# Surrogate-model predictions (not simulated directly)

formula & space group & method & remark & result \\
\hline
monolayer α-In2Se3 (octahedral In down) on TiTe2 & - & ML-r2SCAN+rVV10 & - & unrelaxed work of separation 0.3 J/m² \\
AcGaNpO6 & P312, trigonal & ML-r2SCAN+U & without LO-TO splitting & highest zone-center phonon frequency 690 cm⁻¹ \\